# Machine-learning estimates (not simulated directly)

When crystalline WYN2 on amorphous Al2O3 is calculated with ML-DFT (r2SCAN) (remark: a learned potential made the glass), the unrelaxed work of separation is 1.8 J/m².
We ran ML-RPBE on NbNiP (210) (space group Pnma) and found that its adsorption energy of H by RPBE is -0.6 eV.
When Zn16Ge15CrSb31Se (space group P1) is calculated with ML-HSEsol, the energy of formation is -0.1 eV per atom.
We ran an ML model of the study of adsorption in HSE06 (starting from r2SCAN's structures) on ordered Ba0.5Sr0.5Ag5 (011) (space group C2/m) and found that its adsorption energy of CH3 by HSE06 is 0.8 eV.
We ran ML-DFT (r2SCAN) on Cr at infinite dilution in face-centered cubic rhodium and found that its heat of solution from its element is -0.6 eV.
We ran ML-hybrid DFT (HSE06) on Al12O17 (space group R3m) and found that its predicted band gap is 3.9 eV.
When Cr5IrSi3O15 (space group P-1) is calculated with ML-HSE06 with spin-orbit coupling where it matters, over all directions, the mean electron mass is 7 electron masses.
When LiGaSi2As4 (space group I-4) is calculated with ML-DFT (r2SCAN), the hole mass is 0.4 m_e.
We ran ML-DFT (r2SCAN) on crystalline Zr3MoC4 on a HfO2 substrate, with 7 O/nm² at the interface (remark: a learned potential made the glass; this method failed a lab check) and found that its effective work function is 3.9 eV.
We ran ML-r2SCAN+rVV10 on Si(110) with a Rb2S3(110) overlayer (remark: this method failed a lab check) and found that its work of separation is 0.8 J/m².
When ordered Rb0.5Na0.5ReO4 (space group C2/m) is calculated with ML-DFT (r2SCAN), the hole mass is 8 m_e.
When Mg3PtO2(BO3)2 (space group C2/m) is calculated with ML-DFT (r2SCAN), the predicted band gap is 2.7 eV.
We ran ML-r2SCAN+rVV10 on hexagonal Si3N4(0001) with a Na2O(111) overlayer (remark: this method failed a lab check) and found that its work of separation is 2.5 J/m².
When Mn3Ca on a HfO2 substrate is calculated with ML-DFT (r2SCAN) (remark: a learned potential made the glass; this method failed a lab check), the effective work function is 3.3 eV.
We ran ML-DFT (r2SCAN) on MoTc on an Al2O3 substrate (remark: a learned potential made the glass; this method failed a lab check) and found that its effective work function is 4.1 eV.
When the a-SiO2/a-HfO2 interface with U–Ga oxide interlayer (cation ratio 75:25) is calculated with ML-DFT (r2SCAN) (remark: a learned potential made the glass; this method failed a lab check; the HfO2 is largely crystalline), the threshold shift is -0.13 V.